Wherever a method is named below, the value is a machine-learned estimate of what it would give, not a calculation or measurement. Some random noise has been added.

In this work, the relaxed work of separation for an overlayer of Au (001) on rutile-structured IrO2 (110) with Mn at a dose of 5.0e14 cm^-2 at the buried interface (remark: not checked against measurements) at the estimated r2SCAN meta-GGA level is 1.4 J/m^2.
The estimated HSE06 hybrid DFT data give the pair binding energy (neutral pair from neutral constituents, positive if bound) for O incorporated on the C sublattice complexed with H incorporated on the C sublattice (O_C–H_C) in 4H-silicon carbide as about 3.08 eV.
Here the segregation energy per atom (most stable interface position minus a position inside the semiconductor) for a single Ta interstitial at the boundary between Si (100) and a film of EuSi2 (ThSi2 type) (remark: an idealized interface) is given by estimated r2SCAN meta-GGA as -2.5 eV.
Going by estimated r2SCAN meta-GGA, the segregation energy for one B atom in place of a host Si atom at the Si (100) face beneath a layer of amorphous ScTaO4 (remark: an idealized interface; a learned potential made the glass) should be about -0.1 eV.
Within the estimated r2SCAN meta-GGA approximation, the film-substrate work of separation (including relaxation, with the impurity remaining on the surface where it is more stable) for an overlayer of Cr (110) on N-terminated TaN (0001) (tungsten carbide type) with N at 4.0 atoms per nm² at the buried interface (remark: not checked against measurements) takes the value 3.0 J/m^2.
The estimated HSE06 hybrid DFT functional places the association energy for neutral defects (energy cost of separating the pair) for the Bi–vacancy complex (BiGe–VO) in quartz-type GeO2 at 3.5 eV.
For Al at an interstitial site at the buried interface of RhGe-covered SiGe (110) (remark: an idealized interface), estimated r2SCAN meta-GGA gives the segregation energy per dopant atom as -2.8 eV.
In the estimated r2SCAN+rVV10 description of the Cu3Au (111)/TiSi2 (111) (C49 type) junction incorporating 11.7 atoms/nm² of B (remark: this method has passed no lab check, and failed one on pairs that react), the work of separation (relaxed, with the impurity staying on whichever surface gives the lower energy) is 2.2 J/m^2.
In the case of anti-anatase-structured Mo2N (001) covered first with B at an areal density of 8.3 nm^-2 and then with Cu (111) (remark: not checked against measurements), the relaxed work of adhesion from estimated r2SCAN meta-GGA is about 2.7 J/m^2.
For interstitial Pt next to interstitial W in monoclinic ZrO2 (P21/c), we find the estimated HSE06 hybrid DFT pairing energy (positive means attraction) for neutral pair from neutral constituents to be 0.56 eV.
Question: For the complex formed by Sb on a lattice site and O on a lattice site (Sb_Ge–O_Ge) in diamond-cubic germanium, what is the binding energy (positive if they attract) (between neutral defects) in estimated HSE06 hybrid DFT? Answer: about 0.8 eV.
